Learned estimates of DFT results for known or invented materials (not first-principles results).

ML-DFT-r2SCAN run on Sc3Ti2TaN6 (space group C2/m) finished: elastic constant C11 = 510 GPa
ML-DFT-r2SCAN run on Sr6Ge13B4 (space group Cm) finished: Fermi-level density of states = 0.23 per eV per atom
ML-DFT-r2SCAN run on Ba3CaIrO6 (space group R-3c) finished: bulk modulus under hydrostatic loading = 103 GPa
ML-DFT-r2SCAN run on Sr3GaIr8 (space group R3m) finished: spontaneous magnetization = 0.07 T
ML-r2SCAN+U+rVV10 shifted to the HSE06 gap run on RbInMnBr6 (space group P312) finished: direct absorption edge (α = 10 μm⁻¹) = 4.5 eV
ML-DFT-r2SCAN run on InPO4 (space group Pmn21) finished: Fröhlich α (electrons) = 2.1
ML-DFT-r2SCAN run on TaCrGa (space group Imma) finished: ρλ product along the least favorable axis = 26 ×10⁻¹⁶ Ω m²
ML-DFT-r2SCAN run on BaCa3GeN4 (space group Cm) finished: max. thickness-mode k² = 4.3 %
ML-DFT-r2SCAN run on Nb3Ru (space group P4/mmm) finished: logarithmic derivative of the magnetic moment with respect to volume = 6.8
ML-DFT-r2SCAN run on SrYbAuIF2 (space group P-1) finished: ⟨ωph⟩ = 137 1/cm
ML-r2SCAN+rVV10 run on Ba2SiAs3 (space group Cmce) finished: Fermi-level density of states = 0.35 per eV per atom
ML-r2SCAN+U run on CrFe2(AsO4)2(OH)2 (space group P-1) finished: bulk/shear modulus ratio = 1.8